Estimates, from a fitted model

# ML-estimated modulus of compression [GPa]; ML-estimated room-temperature thermal conductivity [W/(cm K)]; ML-estimated Debye characteristic temperature [K]; ML-estimated volume per atom [Å³/atom]; ML-estimated shear modulus [GPa]
Pna21 CsAlGeO4 is 43 0.023 329 17.19 26
GaAs2 is 53 0.054 284 22.7 33
Cs4NbAl3Ti3O15 is 72 0.015 392 16.04 39
Sb0.3P0.7 is 38 0.063 271 22.1 26
YbBS3 is 58 0.024 289 19.20 27
La0.4Ce0.6Cu2.2Ge2 is 100 0.16 320 17.64 52
Ti0.915Al0.1S2 is 50 0.032 342 19.26 29
Mn0.17Fe0.83Pt is 210 0.48 306 13.96 90
Tb0.03Dy0.97 is 41 0.08 181 31.4 24
Nd2NiSn4O12 is 180 0.036 461 12.51 76
Si3S8 is 13 0.038 239 24.3 9
SmIrO3 is 200 0.052 364 11.98 74
SrC2O6 is 48 0.021 353 12.63 20
Sn5Ta2 is 100 0.067 237 22.4 48
Si5Ir4 is 220 0.21 337 14.32 90
Cs2SBr6 is 13 0.0056 124 33.8 7.0
GaP2 is 71 0.075 412 18.94 50
BaFe2O7Tm2 is 150 0.035 422 12.72 72
Ca2F is 36 0.44 342 25.0 18
Cmce F is 3.9 0.023 153 15.27 3.3
Ba2Te2S5Cl2 is 25 0.0073 189 28.6 13
Fe2Si2Ce is 110 0.064 398 16.06 68
Mg1.9Pd0.1Ge is 57 0.036 414 20.7 39
ZrCO4 is 180 0.09 618 10.28 75
P63mc MoO is 210 0.27 477 11.50 90
Na2CrF8 is 22 0.016 274 13.46 11
Al0.8Co6.2568Cu0.0632W0.88 is 210 0.20 459 11.55 100
MnFe(AsO4)2 is 80 0.037 424 12.45 41
I4/mmm BaBiTe2Cl is 31 0.0061 157 34.7 15
CeIn4Sb12 is 46 0.042 190 28.9 23
Sc2.98Zr0.1F1.02 is 77 0.030 395 19.04 39
Ag3Pt2I11 is 19 0.0052 117 33.9 7.8